Ce2Cu3Ir6Ru2 in C2, V(Ru) (q = 0) defect, Ru-rich conditions / ML-DFT-r2SCAN / energy of formation: 1.09 eV
Sc2Zn2Cl7 in C2/m, V(Sc) (q = 0) defect, Sc-rich conditions / ML-DFT-r2SCAN / energy of formation: 1.23 eV
La5Sn3 in P63/mcm, V(Sn) (q = 0) defect, Sn-rich conditions / ML-DFT-r2SCAN / energy of formation: 3.36 eV
LaVSe3 in Pnma, v(Se) (q = 0) defect, Se-rich conditions / ML-r²SCAN+rVV10 / energy of formation: 2.54 eV
Zr12Ti4SN12O3 in I4mm, V(N) (q = 0) defect, N-rich conditions / ML-DFT-r2SCAN / energy of formation: 2.55 eV
ZnAl2GeN4 in I-42m, V(N) (q = 0) defect, N-rich conditions / ML-DFT-r2SCAN / energy of formation: 4.76 eV
Mg3Pt2Ge3 in Cmcm, V(Mg) (q = 0) defect, Mg-rich conditions / ML-DFT-r2SCAN / energy of formation: 1.53 eV
FeNi in C2/c, V(Fe) (q = 0) defect, Fe-rich conditions / ML-DFT-r2SCAN / energy of formation: 1.76 eV